Estimated by a model fitted to DFT

Task: estimate the ML-estimated HSE06 result for a complex of As substituting for Si and Ba on the C site in 4H-SiC in P63mc (remark: shallow levels aren't counted).
Answer: CBM-referenced depth of ε(+2/+1) 2.48 eV

Q: What does ML-predicted HSE06 give for substitutional Ta on the Al sublattice diffusing with a Al vacancy [-1] in θ-Al2O3?
A: The hopping barrier for long-range diffusion is 2.79 eV.